ML-r²SCAN+U gives Ba2MnZrO6 (space group P2_1/c, no. 14) (remark: without LO-TO splitting) a highest zone-center phonon frequency of 782 cm⁻¹.

ML-DFT (r2SCAN) predicts that CdDyCuSe3 (space group Pnma) (remark: without LO-TO splitting) has a highest zone-center phonon frequency of 208 cm⁻¹.

ML-DFT (r2SCAN) gives NaCu2PSe4 (space group I-42m, no. 121) (remark: without LO-TO splitting) a highest zone-center phonon frequency of 378 cm⁻¹.

ML-DFT (r2SCAN) predicts that Zr5CN4 (space group Cmcm, no. 63) (remark: without LO-TO splitting) has a highest zone-center phonon frequency of 615 cm⁻¹.

ML-DFT (r2SCAN) gives Li4Re2O9 (space group C2/m, no. 12) (remark: without LO-TO splitting) a highest zone-center phonon frequency of 969 cm⁻¹.

ML-DFT (r2SCAN) gives AuCr2Se4 (space group Fd-3m, no. 227) (remark: without LO-TO splitting) a highest zone-center phonon frequency of 272 cm⁻¹.

ML-DFT (r2SCAN) gives GdSbO4 (space group P2/c, no. 13) (remark: without LO-TO splitting) a highest zone-center phonon frequency of 745 cm⁻¹.

ML-r²SCANh predicts that YCu3O6 (space group I4_1/a, no. 88) (remark: without LO-TO splitting) has a highest zone-center phonon frequency of 707 cm⁻¹.

ML-DFT (r2SCAN) gives BaRhAgH6 (space group F-43m, no. 216) (remark: without LO-TO splitting) a highest zone-center phonon frequency of 2002 cm⁻¹.

ML-r²SCAN+rVV10 gives Rb2Te2Pt3Se8 (space group Fmmm) (remark: without LO-TO splitting) a highest zone-center phonon frequency of 245 cm⁻¹.

ML-r²SCANh gives RaBi2O6 (space group P-31m, no. 162) (remark: without LO-TO splitting) a highest zone-center phonon frequency of 581 cm⁻¹.

ML-DFT (r2SCAN) gives briartite (Cu2FeGeS4) (remark: without LO-TO splitting) a highest zone-center phonon frequency of 364 cm⁻¹.

ML-DFT (r2SCAN) predicts that NaBiS2 (space group P2/c) (remark: without LO-TO splitting) has a highest zone-center phonon frequency of 250 cm⁻¹.

ML-DFT (r2SCAN) predicts that BeCdZn2P4 (space group P2_1, no. 4) (remark: without LO-TO splitting) has a highest zone-center phonon frequency of 527 cm⁻¹.

ML-r²SCANh gives Sr3Ta2O8 (space group R-3m, no. 166) (remark: without LO-TO splitting) a highest zone-center phonon frequency of 894 cm⁻¹.

ML-r²SCAN+rVV10 gives CsCl-type KBr (remark: without LO-TO splitting) a highest zone-center phonon frequency of 107 cm⁻¹.

ML-DFT (r2SCAN) gives Y8RhGa2 (space group C2/m, no. 12) (remark: without LO-TO splitting) a highest zone-center phonon frequency of 190 cm⁻¹.

ML-DFT (r2SCAN) gives CaZrO3 (space group R-3, no. 148) (remark: without LO-TO splitting) a highest zone-center phonon frequency of 656 cm⁻¹.

ML-r²SCAN+U predicts that Mg2Mn3O8 (space group Pmn2_1, no. 31) (remark: without LO-TO splitting) has a highest zone-center phonon frequency of 723 cm⁻¹.

ML-DFT (r2SCAN) gives MgBeSe2 (space group I-42d) (remark: without LO-TO splitting) a highest zone-center phonon frequency of 476 cm⁻¹.

ML-r²SCAN+rVV10 gives Ag2PbInCl8 (space group P3m1, no. 156) (remark: without LO-TO splitting) a highest zone-center phonon frequency of 281 cm⁻¹.

ML-DFT (r2SCAN) gives ordered LaSb0.25As0.75 (space group P2_1/c, no. 14) (remark: without LO-TO splitting) a highest zone-center phonon frequency of 174 cm⁻¹.

ML-DFT (r2SCAN) predicts that BaScPtO6 (space group P312, no. 149) (remark: without LO-TO splitting) has a highest zone-center phonon frequency of 668 cm⁻¹.

ML-DFT (r2SCAN) predicts that ZnRuIrO6 (space group P-31c, no. 163) (remark: without LO-TO splitting) has a highest zone-center phonon frequency of 691 cm⁻¹.